# Machine-learning estimates (not simulated directly)

formula & space group & case & theory & remark & result \\
\hline
Al2O3 covered by HfMo, with 2 O/nm² at the interface & - & - & ML-r²SCAN & a learned potential made the glass & unrelaxed work of separation 3.15 J/m² \\
Al2O3 covered by Re3Rh & - & - & ML-r²SCAN & a learned potential made the glass & unrelaxed work of separation 1.79 J/m² \\
Bi3MnZr5 & P63/mcm & (10-10) slab & ML-r²SCAN+rVV10 & - & work function 4.08 eV \\
Cr3FeSe6 & Fdd2 & - & ML-r²SCAN & - & estimated band gap 0.06 eV \\
TiDyO & Cmcm & (110) slab & ML-r²SCAN & - & work function 3.03 eV \\
ZnAg2GeTe2S2 & Pmc21 & - & ML-HSE06+D3 & - & estimated band gap 0.94 eV \\
CuSr4O5 & I-4 & - & ML-r²SCAN & - & static dielectric constant 16.5 \\
Mg7CaO8 & Fm-3m & (331) slab & ML-r²SCAN & - & ionization energy 4.62 eV \\
NiCa & P63/mmc & neutral Ca vacancy, Ca-rich & ML-r²SCAN & - & formation energy 2.05 eV \\
non-crystalline TiO2-BaO-ZrO2 (molar ratio 83:11:6) & - & - & ML-r²SCAN+rVV10 & a learned potential made the glass & density 4.26 g/cm³ \\
ML Sb2Te3/VTe2 interface & - & - & ML-r²SCAN+rVV10 with HSE06 band edges & this method failed a lab check & electron barrier 0.31 eV \\
HfSiO4 covered by crystalline Ti3Mo & - & - & ML-r²SCAN & a learned potential made the glass & unrelaxed work of separation 3.26 J/m² \\
Zn0.625Mg0.375S0.9375Te0.0625/Al0.75Ga0.25As0.0625P0.9375, strained to GaAs0.125P0.875 (001) & - & - & ML-HSE06+SOC & this method failed a lab check & electron barrier from the first layer into the second -0.26 eV \\
Ag & Fm-3m & dilute Se dopant & ML-r²SCAN & - & heat of solution from its element 0.14 eV \\
Zn2BaAs2 & Pnma & (010) slab & ML-r²SCAN & - & ionization energy 3.74 eV \\
Au2Zn4Mg3CaSr2 & Cmce & - & ML-r²SCAN & - & estimated band gap 0.00 eV \\
ML TiS3/Ti2CCl2 interface & - & - & ML-r²SCAN+rVV10 & - & unrelaxed work of separation 0.28 J/m² \\
Li(110) on Ti-ended CaTiO3(010) (orthorhombic perovskite structure) & - & - & ML-r²SCAN+rVV10 & this method failed a lab check & work of separation 1.80 J/m² \\
Pd2Fe3ZnF12 & P42/mnm & - & ML-r²SCAN+U & - & shear modulus 26.3 GPa \\
SnSr3Cl8 & I4/mmm & - & ML-r²SCAN and r²SCAN+rVV10 & - & electronic permittivity 3.28 \\
amorphous La59Fe41 oxide & - & - & ML-r²SCAN with HSE06's shift & a learned potential made the glass; this method failed a lab check & estimated Tauc gap 4.38 eV \\
Fm-3m Xe(100) on Fm-3m CdO(100) & - & - & ML-r²SCAN+rVV10 with HSE06 band edges & - & valence offset (film less substrate) -2.76 eV \\
β-Al0.25In0.25Ga1.5O3/β-Al0.5Ga1.5O3 on β-Al0.5In0.5GaO3(010) & - & - & an ML model of a dielectric-dependent hybrid+SOC & this method failed a lab check & electron barrier from the first layer into the second 0.40 eV \\
Pd3MgO7 & R-3 & temperature: 300 & ML-r²SCAN & - & mean lattice thermal conductivity with one isotope of each element at 300 K by the Boltzmann equation in r2SCAN 51 W/(m K) \\
FeCrAlSe2O2 & P-3 & - & ML-r²SCAN+U & - & hole mass 1.97 m_e \\
Cu(111)/In2O3(01−12) (corundum type) & - & - & ML-r²SCAN+rVV10 with HSE06 band edges & - & electron barrier -0.03 eV \\
Al0.8Ga0.2O1.5/ML WSe2 & - & - & ML-r²SCAN with hybrid band edges & a learned potential made the glass; this method failed a lab check & electron barrier 0.74 eV \\
GeTeS & P21/c & (100) slab & ML-r²SCAN+rVV10 & - & ionization energy 5.59 eV \\
EuBr3 & P21/m & - & ML-r²SCAN+rVV10 & without LO-TO splitting & highest zone-center phonon frequency 177 cm-1 \\
ZnDy2BaSe5 & Immm & - & ML-r²SCAN+U & 4f levels left out & estimated band gap 1.26 eV \\
MgCa2Si2O7 & C2/c & Ca-on-Mg antisite defect & ML-DD-RSH-CAM & further charges may be stable & transition level above valence band (0/-1) 7.89 eV \\
Pt3Sb on amorphous HfO2 & - & - & ML-r²SCAN & a learned potential made the glass; this method failed a lab check & effective work function 4.88 eV \\